Compound; Space group; Functional; Shear elastic modulus [GPa]
GaIr2; Pbam, orthorhombic; ML-r2SCAN meta-GGA; 116